| Crystal | Symmetry | Method | R(550 nm) [%] |
|---|---|---|---|
| SrIr2Sn2 | Fddd | ML-r2SCAN | 40.9 |
| Hf2MoCu | P4/mmm, No. 123 | ML-r2SCAN | 47.6 |
| K3Pd2H4 | Cmcm | ML-r2SCAN | 16.6 |
| Mg6Nb3ZnCu4 | P4_1, No. 76 | ML-r2SCAN | 58.3 |
| Ni4Co4Si7 | I4/mmm, No. 139 | ML-r2SCAN | 45.9 |
| Y2Pd | Pnma, No. 62 | ML-r2SCAN | 50.7 |
| AuGeTe | Ima2, No. 46 | ML-r2SCAN+rVV10 | 53.9 |
| CuPd5La8 | P2, No. 3 | ML-r2SCAN+rVV10 | 53.7 |
| Y4Pt2Ag5 | P2/m, No. 10 | ML-r2SCAN | 51.9 |
| Mn6Fe | C2/m, No. 12 | ML-r2SCAN | 49.6 |
| Ir4Ga8Ba | I41/acd | ML-r2SCAN | 46.7 |
| ZnCo7Cu11As5 | P2/m, No. 10 | ML-r2SCAN | 54.2 |